# Estimates from a network trained on simulations for possibly hypothetical materials (not simulated directly)

formula, theory, remark, predicted optical band gap (Tauc) [eV]
"P2O5-In2O3 glass (44 mol% In2O3, balance P2O5)", ML-r2SCAN with HSE06's shift, a learned potential made the glass; this method failed a lab check, 4.45
amorphous Si76Zr24 oxynitride with 6% N, ML-r2SCAN with HSE06's shift, a learned potential made the glass; this method failed a lab check, 5.26
"Bi2O3-TiO2-Nb2O5 glass (40.1 mol% Bi2O3 and 5.8 mol% Nb2O5, balance TiO2)", ML-r2SCAN with HSE06's shift, a learned potential made the glass; this method failed a lab check, 3.60
"MgO-Ta2O5 glass (30.7 mol% Ta2O5, balance MgO)", ML-r2SCAN with HSE06's shift, a learned potential made the glass; this method failed a lab check, 4.96
Sb38Se32As30 glass, ML-r2SCAN with HSE06's shift, a learned potential made the glass; this method failed a lab check, 0.69
"ZrO2-TeO2-SiO2 glass (26 mol% TeO2 and 6 mol% SiO2, balance ZrO2)", ML-r2SCAN with HSE06's shift, a learned potential made the glass; this method failed a lab check, 4.20
Si0.57Ti0.31Ca0.12O0.6N0.86 glass, ML-r2SCAN with HSE06's shift, a learned potential made the glass; this method failed a lab check, 3.38
"Al2O3-TiO2 glass (48.5 mol% TiO2, balance Al2O3)", ML-r2SCAN with HSE06's shift, a learned potential made the glass; this method failed a lab check, 4.30
"TiO2-La2O3-HfO2 glass (23 mol% HfO2 and 21.2 mol% La2O3, balance TiO2)", ML-r2SCAN with HSE06's shift, a learned potential made the glass; this method failed a lab check, 4.44
Hf0.72Sr0.28O0.72N0.67 glass, ML-r2SCAN with HSE06's shift, a learned potential made the glass; this method failed a lab check, 3.26
"ZrO2-HfO2-La2O3-Al2O3 glass (25.6 mol% HfO2, 10.5 mol% La2O3 and 5.8 mol% Al2O3, balance ZrO2)", ML-r2SCAN with HSE06's shift, a learned potential made the glass; this method failed a lab check, 5.27
Sb70P17In13 glass, ML-r2SCAN with HSE06's shift, a learned potential made the glass; this method failed a lab check, 0.27
amorphous In42Se26Sn25Zn7 oxide, ML-r2SCAN with HSE06's shift, a learned potential made the glass; this method failed a lab check, 2.76
amorphous Al52Si48 oxynitride with 25% N, ML-r2SCAN with HSE06's shift, a learned potential made the glass; this method failed a lab check, 5.47
Se37As29Sb17Ge17 glass, ML-r2SCAN with HSE06's shift, a learned potential made the glass; this method failed a lab check, 0.92
Ta2O5/ZrO2-doped HfO2 glass (8.1 mol% Ta2O5 and 4.3 mol% ZrO2), ML-r2SCAN with HSE06's shift, a learned potential made the glass; this method failed a lab check, 5.04